PbTiO3/AgNb0.75Ta0.25O3 heterojunction grown on LSAT(001)
functional: an ML model of a dielectric-dependent hybrid with spin–orbit coupling
remark: this method failed a lab check
hole barrier from the first layer into the second: 0.32 eV

orthorhombic Fe2KCsP2 in Imm2
functional: ML-r2SCAN+rVV10
formation energy: -0.43 eV/atom